Neural-network predictions for materials that may not exist (not calculations)

ML-r2SCAN run on Ca₁₀Y₂N₇ (P3̄m1, no. 164) finished: K0 = 46.5 GPa
ML-r²SCAN+rVV10 run on Mg₄Zn₂Se₃S₃ (P1, no. 1) finished: electron band mass = 0.225 m₀
ML-r2SCAN run on CdNb4O11 (P6322), neutral Nb vacancy, Nb-rich finished: E_form = 14.21 eV
an ML model of the study of adsorption in HSE06 (starting from r²SCAN's structures) run on Zn3HgTe4 (P-43m), (110) surface finished: ΔE_S* (HSE06) = 0.56 eV
ML-HSE06 run on LaSc₆NbGaPt (R3̄m, no. 166) finished: estimated band gap Eg = 0.00 eV
ML-r2SCAN run on Ru6Cr5Mn (P-6) finished: shear elastic modulus = 105 GPa
ML-r2SCAN run on C10H10N2O (P-1) finished: static dielectric constant = 4.03
ML-r2SCAN run on Lu2Ta4AlFe8Si7 (I4/mcm), (211) surface finished: E_vac − EF = 4.17 eV
ML-r²SCAN+U+rVV10 run on YCrMoO6 (P-31c) (remark: without LO-TO splitting) finished: top zone-centre optical mode = 774 cm⁻¹
ML-HSE06 run on AgMnInTe₃ (Cm, no. 8), silver-site vacancy (remark: further charges may be stable) finished: (0/−) acceptor level above the valence band = 0.07 eV
ML-r2SCAN run on C₇H₈O₂S (P1̄, no. 2) finished: electron band mass = 4.6 m₀
ML-r²SCAN with HSE06 band edges run on WO₃ (Pbcn, no. 60), yttrium-for-tungsten substitution, Δμ at the growth limit of lowest defect ΔHf (remark: further charges may be stable) finished: E_form (EF at midgap) = 4.58 eV